Output of a DFT surrogate for possibly hypothetical materials (not first-principles results)

BiMnO(VO₄) (space group P2₁/c, No. 14), (010) slab, from the bulk band edges by ML-r2SCAN+U -> ionisation energy 6.41 eV
LaOF (space group R-3m), (10-11) surface, from the bulk band edges by ML-r²SCAN -> ionisation energy 6.28 eV
(100) C₁₄H₁₂CuN₄O₄ surface (space group C2/c, No. 15), from the bulk band edges by ML-HSE06 -> ionisation energy 6.20 eV
MgZn2BeS4 (space group Pc), (010) surface, from the bulk band edges by ML-HSE06 -> ionisation energy 6.94 eV